Task: estimate the ML-r2SCAN+SOC result for NdSiBO5 (space group C2/c) (remark: 4f levels left out).
Answer: r2SCAN E$_g$ w/ SOC 5.75 eV

Task: estimate the ML-r2SCAN+U result for Ba$_5$Sr$_3$O$_{12}$F (space group P6$_3$/m, No. 176).
Answer: predicted V(∂E$_g$^dir/∂V) 0.65 eV